Machine-learning estimates for real and hypothetical materials (not first-principles results).

ML-r2SCAN run on Ca1 Ga1 Sn1 (P3m1, no. 156) finished: absorption of a small sphere in water (400 to 700 nm) = 12.1 μm²/μm³
ML-r2SCAN run on Mn3Ge (P63/mmc) finished: absorption of a small sphere in water (400 to 700 nm) = 14.2 μm²/μm³
ML-r2SCAN run on B8 Os2 Zr5 (Immm, no. 71) finished: absorption of a small sphere in water (400 to 700 nm) = 11.9 μm²/μm³
ML-r2SCAN run on Zr3ScTi6Ge6 (C2/m) finished: absorption of a small sphere in water (400 to 700 nm) = 14.2 μm²/μm³
ML-r2SCAN run on Pd1 Sn3 Zr5 (I4̄2d, no. 122) finished: absorption of a small sphere in water (400 to 700 nm) = 15.3 μm²/μm³
ML-r2SCAN run on Rh2PdGa4 (Cmmm) finished: absorption of a small sphere in water (400 to 700 nm) = 20.3 μm²/μm³
ML-r2SCAN run on Hf2 Sc3 W3 (P2/m, no. 10) finished: absorption of a small sphere in water (400 to 700 nm) = 14.2 μm²/μm³
ML-r2SCAN run on Bi2 Ni4 Zn3 (C2/m, no. 12) finished: absorption of a small sphere in water (400 to 700 nm) = 15.5 μm²/μm³